Estimates only: a machine-learned model predicted what each named method would give, and no value below is a calculation or measurement. Some random noise has been added.

As for Al(001) on rutile-type TiO₂(110) with fluorine at a coverage of 0.58 ML trapped beneath the film (remark: this method failed a lab check: a work of adhesion's change between two substrates), the relaxed adhesion energy (work per area to split the interface, minimized over which surface keeps the impurity) with ML-r2SCAN+rVV10 comes out at about 1.9 J m⁻².
ML-HSE06 puts the pair binding energy (neutral defects, > 0 is attractive) for As on C's site next to S on C's site in 3C-SiC (F-43m) at about 0.5 eV.
At the ML-r2SCAN level, the segregation energy (best interface site versus semiconductor bulk, negative values favour pile-up) for the a-Lu₀.₈Ti₀.₂O₁.₆/Si(001) interface with one zinc atom in an interstitial position (remark: an idealized interface; a learned potential made the glass) is -0.8 eV.
For a system consisting of an overlayer of Ir(111) on BaO-ended BaSnO₃(001) with oxygen at 1/4 monolayer coverage at the buried interface (remark: not checked against measurements), the ML-r2SCAN relaxed work of adhesion is 0.47 J m⁻².
For reference, the ML-r2SCAN segregation energy per dopant atom for the Zr_i defect at the interface between GdSi and Si(110) (remark: an idealized interface) is -3.9 eV.
